Surrogate-model predictions

Q: What does ML-HSE06 give for the 1NN complex of one Co atom in an interstitial position with the Mo vacancy in molybdenite (MoS2) (P63/mmc) (remark: shallow levels aren't counted)?
A: The CBM-referenced depth of ε(0/-1) is 1.15 eV.

Task: estimate the ML-estimated HSE06 result for one Re atom in place of a host Ga atom in the first coordination shell of Te at a site normally held by As in In0.5Ga0.5As, with In and Ga in alternate (001) planes (the real alloy is mostly random) (remark: shallow levels aren't counted).
Answer: transition level below conduction band (+2/+1) 0.62 eV

Task: estimate the ML-estimated HSE06 result for the Ta_Zr-Cu_i complex in monoclinic ZrO2 (remark: shallow levels aren't counted).
Answer: ε(+3/+2) measured down from the conduction band edge 3.1 eV

Q: What does estimated HSE06 give for Ga substituting for C directly beside the P_C substitutional defect in C (Fd-3m) (remark: shallow levels aren't counted)?
A: The distance of the +2/+1 level below the conduction band is 5.27 eV.

Task: estimate the ML-predicted HSE06 result for C on Al's site next to Ti on Al's site in θ-Al2O3 (C2/m) (remark: shallow levels aren't counted).
Answer: +1/0 transition level relative to the CBM (downward) 2.39 eV

Task: estimate the surrogate HSE06 result for the Li interstitial in the first coordination shell of Ge on the Si sublattice in Si2N2O (Cmc21) (remark: shallow levels aren't counted).
Answer: transition level below conduction band (-1/-3) 0 eV

Task: estimate the estimated HSE06 result for a F vacancy next to a C_i interstitial in fluorite CaF2 (remark: shallow levels aren't counted).
Answer: transition level below conduction band (-1/-2) 0.18 eV

Task: estimate the ML-predicted HSE06 result for interstitial Cl beside a Ca_Ga substitution in wurtzite GaN (remark: shallow levels aren't counted).
Answer: charge transition level (0/-1) below the conduction band minimum 0.42 eV